Machine-learning estimates, not calculations

ML-estimated hybrid DFT (HSE06) run on HfSiO4 (I41/amd), vacancy of Si next to interstitial vanadium (V, which isn't a vacancy) finished: binding energy for V(Si)^{4-} + vanadium(i)^{2+} ⇌ (V(Si)-vanadium(i))^{2-} (energy released on pairing) = 5.26 eV
ML-hybrid DFT (HSE06) run on wurtzite aluminum nitride, Y(Al)–Na(i) finished: binding energy for Fermi energy at the conduction band edge (energy released on pairing) = 0.74 eV
ML-estimated hybrid DFT (HSE06) run on wurtzite zinc oxide, Ga(Zn)–N(i) finished: binding energy for neutral defects (energy released on pairing) = 1.6 eV
ML-estimated hybrid DFT (HSE06) run on monoclinic ZrO2 (P21/c), Mg on Zr's site next to interstitial Cl finished: binding energy for Mg(Zr)^{2-} + Cl(i)^{-} ⇌ (Mg(Zr)-Cl(i))^{3-} (energy released on pairing) = 0.35 eV
surrogate hybrid DFT (HSE06) run on alpha-quartz silica (P3221), Be(Si)–Ga(Si) finished: binding energy for Be(Si)^{-} + Ga(Si)^{-} ⇌ (Be(Si)-Ga(Si))^{2-} (energy released on pairing) = -0.25 eV
surrogate hybrid DFT (HSE06) run on 4H-SiC (P63mc), Ge on C's site next to O on C's site finished: binding energy for Ge(C)^{0} + O(C)^{2+} ⇌ (Ge(C)-O(C))^{2+} (energy released on pairing) = 0.28 eV
ML-predicted hybrid DFT (HSE06) run on polar orthorhombic hafnium oxide (Pca21), Lu(Hf)–O(i) finished: binding energy for Lu(Hf)^{-} + O(i)^{0} ⇌ (Lu(Hf)-O(i))^{-} (energy released on pairing) = 0.28 eV
ML-estimated hybrid DFT (HSE06) run on 2H-tungsten diselenide (P63/mmc), Sn(W)–Na(i) finished: binding energy for Fermi energy at the valence band edge (energy released on pairing) = 0.07 eV
surrogate hybrid DFT (HSE06) run on alpha-alumina, Cd(Al)–Na(i) finished: binding energy for neutral defects (energy released on pairing) = 7.62 eV
ML-estimated hybrid DFT (HSE06) run on bixbyite indium oxide, S(O)–Sc(In) finished: binding energy for S(O)^{0} + Sc(In)^{0} ⇌ (S(O)-Sc(In))^{0} (energy released on pairing) = -0.05 eV
estimated hybrid DFT (HSE06) run on wurtzite gallium nitride, C(N)–C(i) finished: binding energy for Fermi energy at mid-gap (energy released on pairing) = 2.45 eV
estimated hybrid DFT (HSE06) run on cubic diamond (carbon), Te(C)–K(i) finished: binding energy for Te(C)^{0} + K(i)^{+} + e⁻ ⇌ (Te(C)-K(i))^{0} (energy released on pairing) = 1.11 eV